Approximate values: calculated results with some random noise added.

In this work, the binding energy (positive if they attract) (between neutral defects) for Te on Sb's site next to a vacancy of Ga in zinc-blende GaSb (F-43m) at the approximate HSE06 level is about 1.79 eV.
The predicted binding energy (positive if they attract) (between neutral defects) for a fluorine substitutional on oxygen adjacent to a silicon substitutional on germanium in argutite (GeO₂), using approximate HSE06, is about 0.25 eV.
The value we adopt for the approximate HSE06 binding energy (positive if they attract) (between neutral defects) of a boron substitutional on gallium adjacent to a silicon substitutional on gallium in GaAs is 0.16 eV.
Applied to a sodium substitutional on tin adjacent to an oxygen monovacancy in alpha-SnO (P4/nmm), approximate HSE06 gives the binding energy (positive if they attract) (between neutral defects) as about -0.2 eV.
For a gallium substitutional on aluminum adjacent to hydrogen in an interstitial position in theta-Al₂O₃, the approximate HSE06 binding energy (positive if they attract) (between neutral defects) is about 0.44 eV.
According to approximate HSE06, the binding energy (positive if they attract) (between neutral defects) for a substitutional phosphorus dopant adjacent to a substitutional zinc dopant in Si equals 1.83 eV.
